# Estimates from a network trained on simulations for real and hypothetical materials

ZrGa2Si (R3m, No. 160) by ML-r2SCAN => hydrostatic bulk modulus 105 GPa
CaY2Al (P4/mmm) by ML-r2SCAN => hydrostatic bulk modulus 38 GPa
Pd9Pt2Sb (P4/mmm, No. 123) by ML-r2SCAN => hydrostatic bulk modulus 189 GPa
Zr5ZnBi2 (I4/mcm, No. 140) by ML-r2SCAN => hydrostatic bulk modulus 108 GPa
Ni2FeAsO6 (R3, No. 146) by ML-r2SCAN+U => hydrostatic bulk modulus 209 GPa
Nb4GeC3 (P63/mmc, No. 194) by ML-r2SCAN => hydrostatic bulk modulus 243 GPa
TbLaNi2Ge4 (Amm2) by ML-r2SCAN => hydrostatic bulk modulus 106 GPa
Be2BiNiS5 (Cmc21, No. 36) by ML-r2SCAN+rVV10 => hydrostatic bulk modulus 53 GPa
SrGa11 (I41/amd) by ML-r2SCAN => hydrostatic bulk modulus 58 GPa
KGd(TeO4)2 (Pnna, No. 52) by ML-r2SCAN => hydrostatic bulk modulus 66 GPa
Y16V2B2C6S11 (P63mc, No. 186) by ML-r2SCAN => hydrostatic bulk modulus 105 GPa
(C2H10N2)(C4H2O4) (P-1, No. 2) by ML-r2SCAN+rVV10 => hydrostatic bulk modulus 17 GPa
C6F6Al4In2 (P21/c, No. 14) by ML-r2SCAN+rVV10 => hydrostatic bulk modulus 54 GPa
La6Mg2ScIn2 (P-4m2) by ML-r2SCAN => hydrostatic bulk modulus 37 GPa
Sr6La3Mg27Sn10 (Pmc21) by ML-r2SCAN => hydrostatic bulk modulus 41 GPa
Ca3Ga3CoSi4 (I41md, No. 109) by ML-r2SCAN => hydrostatic bulk modulus 73 GPa
NaZn2InTe4 (Pmn21, No. 31) by ML-r2SCAN => hydrostatic bulk modulus 34 GPa
Ga5VMn4 (P4/mmm, No. 123) by ML-r2SCAN => hydrostatic bulk modulus 88 GPa
ZrCoRhSn (F-43m, No. 216) by ML-r2SCAN => hydrostatic bulk modulus 170 GPa
HoCu4Rh (F-43m) by ML-r2SCAN => hydrostatic bulk modulus 151 GPa
BaCa2Br8 (I422, No. 97) by ML-r2SCAN => hydrostatic bulk modulus 23 GPa
W2Cu3In (P4/mmm, No. 123) by ML-r2SCAN => hydrostatic bulk modulus 176 GPa
Ca2NiRuSn4 (Amm2, No. 38) by ML-r2SCAN => hydrostatic bulk modulus 71 GPa
Hf4V3FeGe4 (I4mm, No. 107) by ML-r2SCAN => hydrostatic bulk modulus 145 GPa
Cs4GeBr6 (R-3c) by ML-r2SCAN+rVV10 => hydrostatic bulk modulus 14 GPa
Y5CaCo6 (Immm, No. 71) by ML-r2SCAN => hydrostatic bulk modulus 69 GPa
Pt4GeAs7 (R3, No. 146) by ML-r2SCAN => hydrostatic bulk modulus 145 GPa
CaMgGeSe3 (R3, No. 146) by ML-r2SCAN+rVV10 => hydrostatic bulk modulus 43 GPa
TmCu2Si2 (I4/mmm, No. 139) by ML-r2SCAN => hydrostatic bulk modulus 130 GPa
Ir4HgAl3 (Pmmm, No. 47) by ML-r2SCAN => hydrostatic bulk modulus 230 GPa
Pd3MnO7 (P21, No. 4) by ML-r2SCAN+U => hydrostatic bulk modulus 162 GPa
K2Na2YGa3C8N10 (P312, No. 149) by ML-r2SCAN => hydrostatic bulk modulus 29 GPa